README: all listed values are machine-learned estimates of what the stated method would give and should not be cited as calculations or measurements. Some random noise has been added.

The pair binding energy (neutral charge states, negative if unbound) that ML-HSE06 assigns to vanadium occupying one Ge site immediately neighbouring La on the Si sublattice in SiGe (F-43m) is 3.5 eV.
The predicted capture energy (drop in energy on adding one neutral interstitial to the neutral cluster) for a dopant-vacancy complex of composition Se2V in Ge (Fd-3m) with an extra C atom between lattice sites attached, using ML-HSE06, is about 2.1 eV.
For reference, the ML-HSE06 neutral-interstitial binding energy for interstitial Li attached to a vacant site bordered by three B in substitutional positions in Ge (Fd-3m) is 2.0 eV.
If ML-HSE06 is used for an extra Na atom between lattice sites attached to a single Sn3V defect in germanium (remark: all defects neutral), the resulting binding energy of the added interstitial is about 0.72 eV.
For a monovacancy with three Te substituted in its first shell in Si (Fd-3m) with F at an interstitial site attached (remark: all defects neutral), the incremental interstitial binding energy at the ML-HSE06 level of theory is 3.04 eV.
For the defect-defect binding energy of Ge containing one Ti atom in an interstitial position and interstitial Cl as nearest neighbours (remark: all defects neutral), ML-HSE06 yields about 0.4 eV.
The ML-HSE06 binding energy (energy released when two neutral defects form a neutral pair) for Cd at a site normally held by Ge with a single Hf interstitial as its nearest neighbour in germanium is 2.08 eV.
In the case of the nearest-neighbour pair of an extra Co atom between lattice sites and an interstitial Cr atom in SiGe, the defect binding energy (pair and separate parts all uncharged, positive means bound) from ML-HSE06 is about 1.32 eV.
If ML-HSE06 is used for B at an interstitial site paired with a single C interstitial at nearest-neighbour distance in SiGe, the resulting pair binding energy (neutral charge states, negative if unbound) is 2.7 eV.
For a system consisting of Nb substituting for Si adjacent to the Nb interstitial in Si, the ML-HSE06 pair dissociation energy (energy needed to split the neutral pair into isolated neutral defects) is about 1.6 eV.
This section concerns the 1NN complex of interstitial Li with the Ag_i defect in silicon, whose defect-pair binding energy (all species neutral, positive for attraction) in ML-HSE06 is 0.75 eV.
For the neutral complex binding energy for Sc substituting for Ge immediately neighbouring a single Fe interstitial in SiGe, the ML-HSE06 value is 2.1 eV.
ML-HSE06 predicts the binding energy (separated minus paired, all defects neutral) for F at an interstitial site and the F interstitial side by side in Ge to be 1.2 eV.
[ML-HSE06] The pair binding strength (energy by which the neutral pair lies below its separate neutral constituents) for a pair of adjacent defects in SiGe (F-43m) comprising interstitial vanadium and the Ru-on-Si substitution is about 2.0 eV.
The interstitial detachment energy (cost of moving the added interstitial far from the cluster, all species neutral) for the complex formed when an extra Ag atom between lattice sites joins the dopant-decorated vacancy Ga2V in silicon, according to ML-HSE06, is 3.7 eV.
ML-HSE06 puts the incremental binding energy (separate cluster and interstitial minus the combined complex, all neutral) for Ni at an interstitial site bound to the vacancy-dopant cluster N3V in silicon at about 1.6 eV.
